# Learned estimates of DFT results for possibly hypothetical materials

When a tetragonal YSi$_{2}$(101)/monoclinic GdTaO$_{4}$(010) stack is calculated with ML-r²SCAN+rVV10 (remark: this method failed a lab check), the work of interfacial separation is 0.8 J m⁻². When amorphous tungsten niobium hafnium oxide (W$_{0.47}$Nb$_{0.42}$Hf$_{0.11}$O$_{2.68}$) is calculated with ML-DFT (r2SCAN) (remark: a learned potential made the glass), the DC dielectric constant is 14.